Q: What does ML-r²SCAN+rVV10 give for hexagonal La-Ag-Sn compound LaAg3Sn2 (space group #191)?
A: The estimated band gap is 0.0 eV.

Q: What does ML-r2SCAN give for hexagonal LaRh6Sb4 (lanthanum rhodium antimonide) (space group #187)?
A: The estimated band gap is 0.0 eV.